Compound; Space group; System; Functional; Remark; Result
SnMgAg2SeS3; Cm, no. 8; -; ML-hybrid DFT (HSE06); -; estimated energy gap 1.48 eV
CaHI (001) (P4/nmm) on ScAlN2 (010) (Pmc21) [wurtzite (10-10)]; -; -; ML-r2SCAN+rVV10 with HSE06 band edges; -; VBO (CaHI relative to ScAlN2) -2.35 eV
Si0.59375Ge0.40625/In0.3125Al0.6875As0.25P0.75 on Ge(001); -; -; ML-HSE06+SOC; this method failed a lab check; CBO (In0.3125Al0.6875As0.25P0.75 relative to Si0.59375Ge0.40625) 0.33 eV
O in an hcp Co matrix (T = 900 K); -; -; ML-DFT (r2SCAN); -; GB segregation free energy -0.84 eV
full-Heusler Rh2MnHf; -; point defect Vac_Mn×, Mn-rich conditions; ML-DFT (r2SCAN); -; formation energy 1.97 eV
PtKGeH2; R3, no. 146; -; ML-DFT (r2SCAN); -; E_form -0.31 eV atom⁻¹
CaSr5Te6; C2/m, no. 12; -; ML-r2SCAN+rVV10; -; hole eff. mass 0.63 m0
amorphous Al0.82Sc0.18O1.5; -; -; ML-r2SCAN+rVV10; a learned potential made the glass; elastic modulus 151 GPa
amorphous Sn0.69Si0.19Ge0.12O2; -; -; ML-r2SCAN with HSE06's shift; "a learned potential made the glass; this method failed a lab check"; estimated Tauc optical gap 2.77 eV
Ni5C3As2; R-3m, no. 166; -; ML-DFT (r2SCAN); -; bulk modulus B 177 GPa
amorphous Ge0.49Si0.09Te0.28S0.14; -; -; ML-r2SCAN+rVV10; a learned potential made the glass; formation energy 0.00 eV atom⁻¹
Rb2ZnV2O7; P42/mnm; -; ML-DFT (r2SCAN); -; average electron effective mass 15.5 m0
V2BiLaO8; I-4m2, no. 119; -; ML-r2SCAN+U; -; bulk modulus B 117 GPa
amorphous Zr0.78Mg0.22O1.78; -; -; ML-r2SCAN+rVV10; a learned potential made the glass; formation energy -3.55 eV atom⁻¹
BaTiO3 (100) (Amm2) on Nb2O5 (111) (C2/c); -; -; ML-r2SCAN+rVV10 with HSE06 band edges; -; VBO (BaTiO3 relative to Nb2O5) 0.60 eV
CuAlO2; P31m; -; ML-r2SCAN and HSE06; -; optical permittivity ε_opt 4.27
1L ZrS2 supported on NbSe2; -; -; ML-r2SCAN+rVV10; -; unrelaxed separation energy per unit area 0.25 J m⁻²
Au4Ag4Sb; R3m, no. 160; -; ML-DFT (r2SCAN); -; ωp 5.91 eV
CaSe (100) (Fm-3m) on Sr3Sn2O7 (100) (Cmcm); -; -; ML-r2SCAN+rVV10 with HSE06 band edges; -; VBO (CaSe relative to Sr3Sn2O7) 2.23 eV
Ti2GaN (0001) (P63/mmc) on a PtF4 (110) (Fdd2) substrate; -; -; ML-r2SCAN+rVV10 with HSE06 band edges; this method failed a lab check; barrier height ΦBn 1.45 eV
Mg2CdZnS4; I-42m; (102) surface, from the bulk band edges; ML-DFT (r2SCAN); -; IP 6.56 eV
Si (111)–Pd2B interface, with Cl segregation; -; -; ML-r2SCAN with HSE06 band edges; this method failed a lab check; barrier height ΦBn 0.49 eV
Al3Sc (111) coating on Nb2O5 (111) (B-type pentoxide type); -; -; ML-r2SCAN+rVV10; this method failed a lab check; work of separation 1.43 J m⁻²
C9H13ClN2O5; P-1, no. 2; -; ML-hybrid DFT (HSE06); -; estimated energy gap 3.93 eV